Q: What does ML-r²SCAN+D4 give for a neutral Te vacancy in BiCdTe2 (Pnma) (Te-rich)?
A: The formation energy is 1.53 eV.

Q: What does ML-r²SCAN give for a neutral v_Al center in cubic Mn₂ReAl (F-43m) (aluminum-rich environment)?
A: The formation energy is 2.35 eV.

Task: estimate the ML-r²SCAN result for a neutral Mg vacancy in Y3Mg21Mn2 (Im-3) (Mg-rich).
Answer: formation energy 0.96 eV

Task: estimate the ML-r²SCAN+rVV10 result for a neutral v_Li center in triclinic LiAs₃In₄Te₈ (P1) (lithium-rich environment).
Answer: formation energy 2.02 eV

Q: What does ML-r²SCAN give for a neutral v_Rh center in orthorhombic ScTi₃Rh₄ (Cmmm) (rhodium-rich environment)?
A: The formation energy is 2.12 eV.

Q: What does ML-r²SCAN give for a neutral v_N center in monoclinic Ti₃N₂ (C2/m) (nitrogen-rich environment)?
A: The formation energy is 4.04 eV.

Q: What does ML-r²SCAN+U give for a neutral v_O center in orthorhombic Mn₅GeO₄(InO₃)₂ (Pmc2₁) (oxygen-rich environment)?
A: The formation energy is 3.44 eV.

Q: What does ML-r²SCAN give for a neutral v_O center in orthorhombic La₄O₄Se₃ (Amm2) (oxygen-rich environment)?
A: The formation energy is 6.43 eV.

Q: What does ML-r²SCAN+U give for a neutral v_O center in orthorhombic lithium orthoniobate (Pmn2₁) (oxygen-rich environment)?
A: The formation energy is 6.30 eV.

Q: What does ML-r²SCAN give for a neutral v_Se center in triclinic Ta₃PSe₁₀ (P1) (selenium-rich environment)?
A: The formation energy is 0.84 eV.

Q: What does ML-r²SCAN give for a neutral v_Cu center in hexagonal HfCu₂Zn (P6₃/mmc) (copper-rich environment)?
A: The formation energy is 1.18 eV.

Q: What does ML-r²SCAN give for a neutral v_S center in rhombohedral SrInBi₇Te₂S₄ (R3) (sulfur-rich environment)?
A: The formation energy is 1.98 eV.

Q: What does ML-r²SCAN give for a neutral v_Al center in tetragonal CeSc₂Al₆ (I4₁/amd) (aluminum-rich environment)?
A: The formation energy is 1.60 eV.

Q: What does ML-r²SCAN give for a neutral v_La center in rhombohedral La₇InCoC₂₅ (R3) (lanthanum-rich environment)?
A: The formation energy is 3.58 eV.

Task: estimate the ML-r²SCAN result for a neutral Va_V center in tetragonal V₂ScB₂ (P4/mbm) (vanadium-rich environment).
Answer: formation energy 3.54 eV

Task: estimate the ML-r²SCAN result for a neutral v_Cu center in orthorhombic YCu₂Sb₂ (Cmcm) (copper-rich environment).
Answer: formation energy 0.22 eV

Task: estimate the ML-r²SCAN+rVV10 result for a neutral Sb vacancy in Al3Tl17Sb20 (P-43m) (Sb-rich).
Answer: formation energy 1.20 eV

Task: estimate the ML-r²SCAN+rVV10 result for a neutral v_O center in rhombohedral In₂Mn₃Te₃O₁₈ (R32) (oxygen-rich environment).
Answer: formation energy 2.55 eV

Q: What does ML-r²SCAN give for a neutral S vacancy in Mg2CdS3 (Cmc21) (S-rich)?
A: The formation energy is 3.66 eV.

Task: estimate the ML-r²SCAN result for a neutral v_As center in rhombohedral CdBAsS (R3m) (arsenic-rich environment).
Answer: formation energy 2.96 eV

Task: estimate the ML-r²SCAN result for a neutral v_Ac center in monoclinic NaAc₃Pt₈ (C2/m) (actinium-rich environment).
Answer: formation energy 4.52 eV

Q: What does ML-r²SCAN give for a neutral v_O center in orthorhombic CrHfO₄ (Cmmm) (oxygen-rich environment)?
A: The formation energy is 3.03 eV.

Q: What does ML-r²SCAN give for a neutral v_Ca center in orthorhombic CaGe₂O₅ (Cmce) (calcium-rich environment)?
A: The formation energy is 10.29 eV.

Task: estimate the ML-r²SCAN result for a neutral v_S center in orthorhombic KGaS (Pnma) (sulfur-rich environment).
Answer: formation energy 3.49 eV